Machine-learning estimates, not calculations

Crystal, System, Functional, Long-range migration barrier [eV]
SiC, "Zr_C-V_C pair in the +1 charge state, 3C", surrogate r2SCAN, 6.02